Formula & Space group & System & Theory & Remark & Result \\
\hline
Ca2GeIn & Amm2 & - & ML-r²SCAN & - & modulus of elasticity in shear 31.6 GPa \\
RbSmCdSe$_3$ & Cmcm & - & ML-r²SCAN+rVV10 & without LO-TO splitting & highest-frequency Γ mode without LO–TO splitting 206 1/cm \\
Pnma CaSc2O4(001) on Fm-3m Rb2TeCl6(110) & - & - & ML-r²SCAN+rVV10 with HSE06 band edges & - & VBM of CaSc$_2$O$_4$ relative to Rb$_2$TeCl$_6$ 0.40 eV \\
CuIn3P2Te2 & P-4m2 & I on Te's site, in the growth that favours it most & ML-r²SCAN+rVV10 with HSE06 band edges & further charges may be stable & defect formation enthalpy with the Fermi energy at midgap 0.71 eV \\
Pt$_3$Co$_7$ & C2/m & - & ML-r²SCAN & - & E$_{form}$ -0.08 eV atom⁻¹ \\
K₂Cu₂US₄ (102̄) & #12 & - & an ML model of the study of adsorption in HSE06+D4 (starting from r²SCAN+rVV10's structures) & - & energy change on oxygen adsorption using the HSE06 hybrid functional with Grimme's D4 dispersion 0.35 eV \\
BaTaF7 & P21/m & Ta and Ba on each other's sites, charge: 0 & ML-r²SCAN & - & defect formation energy E$_{form}$ of a closely spaced antisite pair 5.51 eV \\
Ti$_2$Mo$_2$Ru & I4/mmm & - & ML-r²SCAN & - & E$_{form}$ -0.43 eV atom⁻¹ \\
In0.1875Ga0.8125As/In0.0625Al0.3125Ga0.625P on GaAs0.34P0.66(110) & - & - & ML-HSE06 + spin-orbit coupling & this method failed a lab check & CBM of In$_{0.0625}$Al$_{0.3125}$Ga$_{0.625}$P relative to In$_{0.1875}$Ga$_{0.8125}$As 0.27 eV \\
Y$_2$AgIn & P4/mmm & - & ML-r²SCAN & - & plasma energy ħω_p 3.67 eV \\
amorphous Si$_{31.1}$Sr$_{7.8}$O$_{43.4}$N$_{17.7}$ & - & - & ML-HSE06 & a learned potential made the glass & estimated band gap including tail states 4.38 eV \\
GdBiOCl$_4$ & P3m1 & (11-20) slab & ML-r²SCAN & - & E$_{surf}$ 0.28 J/m^2 \\